Machine-learning estimates for real and hypothetical materials (not first-principles results):

crystal & space group & case & method & remark & result \\
\hline
ScTaCo$_{2}$BiSb(100) surface & I$\bar{4}$ & from the bulk band edges & ML-r2SCAN+rVV10 & - & IP 4.24 eV \\
Pt3Sn(111) on CdF2(110) (fluorite structure) & - & - & ML-r2SCAN+rVV10 with HSE06 band edges & - & Schottky barrier to the conduction band 1.22 eV \\
orthorhombic MgGeN$_{2}$(100)/hexagonal Ru(0001), fit 2 & - & - & ML-r2SCAN+rVV10 & this method failed a lab check & work per unit area to separate the interface into two free surfaces 3.02 J/m^2 \\
Ba$_{2}$Sn(OH)$_{8}$ & P2$_{1}$/c & - & ML-r2SCAN & - & shear modulus G 21.4 GPa \\
β-Ga$_{2}$O$_{3}$(100) with a Tb overlayer & - & - & ML-r2SCAN & - & γ$_{int}$ -6.83 J/m^2 \\
AlTaO$_{4}$ & P4/m & - & ML-r2SCAN, quasi-harmonic to first order & - & mean linear thermal expansion coefficient at 300 K from r2SCAN 1.9 10⁻⁶/K \\
KY3F10-type KYb$_{3}$F$_{10}$(110) surface & - & - & ML-r2SCAN+U+rVV10 & - & surface formation energy 0.79 J/m^2 \\
HfTa(AsO$_{4}$)$_{3}$ & R3c & Hf and Ta on each other's sites, charge: 0 & ML-r2SCAN & - & antisite pair formation energy (nearby sites) 0.49 eV \\